Calculated results with some random noise added

With approximate HSE06, we obtain for Vac_O-Si_La in A-type La₂O₃ a binding energy E_b for Si_La′ + Vac_O× ⇌ (Si_La-Vac_O)′ (energy cost of separating the pair) of 0.58 eV.